Within ML-DFT-r2SCAN, Ag1 Ga1 Mg1 Ti10 Tl2 [P4/mmm, tetragonal] is found to have a shear modulus μ of 51 GPa.

Within ML-DFT-r2SCAN, a TiHf electrode on a-Al$_{2}$O$_{3}$ (remark: a learned potential made the glass) is found to have a rigid work of separation of 4.08 J/m^2.

Within ML-DFT-r2SCAN, a (100)-oriented Ca2 Cd3 Pt2 Sr1 surface [Cmmm, orthorhombic] is found to have an E$_{surf}$ of 0.77 J/m^2.

Within ML-DFT-r2SCAN, an isolated Ti impurity in body-centered cubic palladium is found to have a heat of solution with respect to the pure elemental solute of -3.24 eV.

the In$_{0.1875}$Al$_{0.125}$Ga$_{0.6875}$Sb–AlGaSb (Al fraction 0.9375) heterointerface on Al$_{0.0625}$Ga$_{0.9375}$Sb(001) was studied in ML-HSE06+SOC (remark: this method failed a lab check), where its conduction band offset (Al$_{0.9375}$Ga$_{0.0625}$Sb relative to In$_{0.1875}$Al$_{0.125}$Ga$_{0.6875}$Sb) equals 0.41 eV.

Within ML-DFT-r2SCAN, Rb9SbAs2O12 [C2] is found to have a bulk modulus B of 32.4 GPa.

The (100) surface of VRh4Pt2 [C2/m] was studied in ML-RPBE, where its RPBE adsorption energy of O equals 0.56 eV.

Within ML-DFT-r2SCAN, Hf1 O12 Sr4 Ti3 [P$\bar{1}$, triclinic] (remark: without LO-TO splitting) is found to have a top zone-centre optical mode of 844 1/cm.